ML-r²SCAN+rVV10 gives ScSe (P63/mmc) an interband ε2 (5 eV) of 7.66.
ML-r²SCAN predicts that ZrMgAu4 (I4/mmm) has a density of 13.9 g/cm³.
ML-r²SCAN gives PdRh5V2 (Pbam, No. 55) a formation energy with spin-orbit coupling of -0.35 eV/atom.
ML-r²SCAN gives Ag6Bi2NF (Fm-3m) an elastic constant (C44) of 17.2 GPa.
ML-r²SCAN gives AuSc6S5 (C2/m) a rms Fermi velocity of 3.75 ×10⁵ m/s.
ML-r²SCAN gives Ca5Y2NbCrN9 (P1) a lead of parallel spins over the best other order of -5 meV per magnetic atom.
ML-r²SCAN+U gives Ru(SeO4)F (P-1) a Curie Weiss temperature of -140 K.
ML-r²SCAN+rVV10 predicts that BaMnGe (P4/nmm) has a lowest plasma frequency of 0.37 eV.
ML-r²SCAN predicts that KO6Rb3Se2 (P-3m1, No. 164) has an electron mass (in the ab plane) of 1.57 m_e.
ML-r²SCAN+D4 predicts that BiHgO2Br (P4mm) has a net magnetic moment of 0.000 μB per atom.
ML-r²SCAN+rVV10 shifted to the HSE06 gap gives Ba2Mg2O18Sn4Sr3 (P3, No. 143) a birefringence at long wavelengths of 0.075.
ML-r²SCAN+rVV10 predicts that tetragonal AgInSe2(101) deposited on orthorhombic Mg2PN3(100) has an interface dipole of 1.73 eV.
ML-r²SCAN gives Co10GeMg4Ni5 (Pmmn, No. 59) a states at the Fermi level of 0.652 per eV per atom.
ML-r²SCAN+U shifted to the HSE06 gap predicts that CoF6Ti (R-3, No. 148) has an onset of direct absorption at 10 per μm of 4.46 eV.
ML-r²SCAN predicts that Bi4CaCu3InS11 (P63mc, No. 186) has an interband ε2 (1.5 eV) of 2.49.
ML-r²SCAN predicts that Cs2O2Zn (P21/c, No. 14) has a density of 5.07 g/cm³.